{"compound": "t-HfO₂(001) covered by tetragonal BiOI(001)", "method": "ML-r²SCAN+rVV10 with HSE06 band edges", "VBO (BiOI − HfO₂) [eV]": 1.9}